A fitted model's guesses for real and hypothetical materials:

[ML-r2SCAN+U] InCrN3 (space group Pnma, No. 62) (remark: without LO-TO splitting): top optical phonon = 1000 cm⁻¹
[ML-r²SCAN] InSbO4 (indium antimonate) (space group P-1, No. 2), (110) slab: surface energy = 1.2 J/m²
[ML-r²SCAN] a-HfO2 covered by largely disordered Ca3Au (remark: a learned potential made the glass; this method failed a lab check): effective work function = 3.3 eV
[an ML model of a dielectric-dependent hybrid + spin-orbit coupling] YInO3/LaScO3 on PrScO3(001) (remark: this method failed a lab check): hole barrier from the first layer into the second = 0.2 eV
[ML-r²SCAN] ZnNi3Ti2 (space group P6_3/mmc, No. 194): plasma frequency = 3.0 eV
[ML-r²SCAN] Ca2Au4ZnSi3 (space group P-4m2, No. 115): plasma frequency = 5.4 eV
[ML-r2SCAN+rVV10] Te45As44Se11 glass (remark: a learned potential made the glass): Young's modulus = 19 GPa
[ML-r2SCAN with HSE06 band edges] film of HfRh3 on diamond(001) (remark: this method failed a lab check): electron barrier = 4.3 eV